crystal	space group	system	functional	remark	result
Sc2Ru5AlSi2	P4/mbm	(201) surface	ML-r²SCAN	-	surface energy 2.27 J/m²
CsSbP2S7	C2	-	ML-r2SCAN+rVV10	-	bulk modulus 17.4 GPa
CaMnGaO4	Pmc21	-	ML-r2SCAN+U	-	electron band mass 1.22 m_0
body-centered cubic tungsten	-	dilute-limit S incorporation	ML-r²SCAN	-	enthalpy of dissolution of the solute from its elemental form 2.77 eV
Ba4GeSe2	I-42d	(100)-oriented surface	ML-r²SCAN	-	ionization potential 2.52 eV
GaN/a-Ca0.6Hf0.4O1.02N0.25 interface	-	-	ML-r2SCAN with hybrid band edges	a learned potential made the glass; this method failed a lab check	ΔEc (Ca0.6Hf0.4O1.02N0.25 relative to GaN) 1.30 eV
NbHSeS	R3m	(10-14)-oriented surface	ML-r²SCAN	-	surface energy 0.81 J/m²
ZrAl2Ge	Amm2	-	ML-r²SCAN	-	formation energy -0.44 eV atom⁻¹
tin telluride	Pnma	(001)-oriented surface, from the bulk band edges	ML-r2SCAN+rVV10	-	ionization potential 4.41 eV
Ba3Mg4Cr5Sb9Au30	R-3m	-	ML-r²SCAN	-	predicted electronic band gap 0.00 eV
LiCaSb	Pnma	-	ML-r2SCANh	-	high-frequency dielectric constant 8.5
Y2Mg3CoN3O15	C2/c	-	ML-r2SCAN+U	-	electron band mass 25.2 m_0
1L ZrS3 in contact with Ag(110)	-	-	ML-r2SCAN+rVV10	-	unrelaxed interfacial cleavage energy 0.76 J/m²
β-titanium	-	dilute-limit Ca incorporation	ML-r²SCAN	-	enthalpy of dissolution of the solute from its elemental form 2.04 eV
amorphous Fe0.6B0.32Ge0.08	-	-	ML-r²SCAN	a learned potential made the glass; the modulus is about 15% above a fully relaxed glass's	Young's modulus E 190 GPa
Ag(001) on MgF2(101) (rutile structure)	-	-	ML-r2SCAN+rVV10 with HSE06 band edges	-	Schottky barrier height for electrons 2.90 eV
1L BiOI in contact with NiAl(110)	-	-	ML-r2SCAN+rVV10 with HSE06 band edges	this method failed a lab check	Schottky barrier height for electrons -0.17 eV
SnGa9	P21	-	ML-QSGW	-	predicted electronic band gap 0.46 eV
Zn4SeS3	P-43m	interstitial hydrogen, at the chemical potential limit most favorable to the defect	ML-r2SCAN with HSE06 band edges	further charges may be stable	formation energy (EF = Eg/2) 1.99 eV
SiFe4Ga	P-3m1	(10-14)-oriented surface	ML-r²SCAN	-	work function φ 4.35 eV
La5Pb3C	P63/mcm	-	ML-r²SCAN	-	bulk modulus 48.3 GPa
Ac3Cu3P4	R-3m	-	ML-r²SCAN	-	predicted electronic band gap 0.00 eV
BaSc2S4	Pnma	(101)-oriented surface, from the bulk band edges	ML-r²SCAN	-	ionization potential 5.88 eV
AsBi26MnSe18Ba3	R3	(0001)-oriented surface	an ML model of the study of adsorption in HSE06 (starting from r2SCAN's structures)	-	H adsorption energy (HSE06) 0.42 eV